# Neural-network predictions (not calculations)

ML-DFT-r2SCAN gives a neutral carbon monovacancy in sodium oxalate (Na₂C₂O₄) in P-1 (under carbon-rich conditions) a formation energy of 3.71 eV. ML-DFT-r2SCAN gives a neutral Ni vacancy in Nb3Ni3Rh2 in Pmmm (Ni-rich) a formation energy of 2.08 eV. ML-DFT-r2SCAN gives a neutral yttrium monovacancy in Pt1 Si3 Y2 in P6/mmm (under yttrium-rich conditions) a formation energy of 4.26 eV. ML-DFT-r2SCAN predicts that a neutral sulfur monovacancy in Ac6 As1 S3 in P2₁/m (under sulfur-rich conditions) has a formation energy of 5.07 eV.